A fitted model's guesses (not calculations)

| Compound | Space group | Theory | Result |
|---|---|---|---|
| Ca3PdN | #62 | ML-r²SCAN, quasi-harmonic to first order | αV/3 at 300 K (r2SCAN) 13 ppm/°C |
| Al alloyed with Y (T = 600 K) | - | ML-r2SCAN meta-GGA | ΔG_seg (bulk → GB) -0.9 eV |